All results below come from a machine-learned surrogate that estimates what the named method would give; none is a calculation or measurement. Some random noise has been added.

Entry for a film of Pd(111) on polar orthorhombic hafnia-structured HfO₂(210) with Mg at an areal density of 13.1 nm^-2 at the interface (remark: not checked against measurements): ML-predicted DFT (r2SCAN) separation energy per unit area (after relaxation, impurity kept on the side that minimizes the energy) = about 1.23 J/m2.
In ML-predicted r2SCAN+rVV10, the relaxed interfacial work of separation associated with the Ta(110)/GaN(101̄0) junction incorporating 9.9 atoms of O per square nanometre (remark: this method failed its lab check) is 1.1 J/m2.
When Ag(001) in contact with Ti-ended Ti₅Si₃(0001) across an interface containing an amount of Al equivalent to 0.50 ML (remark: not checked against measurements) is treated with ML-predicted DFT (r2SCAN), the relaxed separation energy per unit area is about 2.1 J/m2.
The entry for Ti-ended TiB₂(0001) covered first with 12.6 atoms of Ti per square nanometre and then with Zr(0001) (remark: not checked against measurements) records the ML-predicted DFT (r2SCAN) interfacial work of separation as 3.6 J/m2.
[ML-predicted DFT (r2SCAN)] The work of separation (relaxed, with the impurity staying on whichever surface gives the lower energy) for the Ag(111)/SnO₂(100) interface with O at 0.90 monolayer coverage (remark: not checked against measurements) is 0.27 J/m2.
Applied to the K(110)/GaN(101̄0) interface with 5.7 atoms/nm² of Zr (remark: this method failed its lab check), ML-predicted r2SCAN+rVV10 gives the relaxed work of adhesion as 0.89 J/m2.
